# Neural-network predictions (not first-principles results)

Calculations on Tl and Np on each other's sites in TlNpO4 (No. 15) (charge: 0) with ML-r2SCAN+rVV10 yield a formation energy of a close antisite pair of 2.97 eV.
Calculations on (UN2)2(C2N4)(NH)2·2H2O (No. 2) with ML-r2SCAN+rVV10 yield a K_0 of 28.7 GPa.
Calculations on Zn4AsSe2I (No. 121) with ML-r2SCAN+rVV10 yield a heat of formation of -0.58 eV atom⁻¹.
With ML-GGA-PBEsol, we obtain for the (10-10) surface of B6O3N4 (P31m) an IP of 6.35 eV.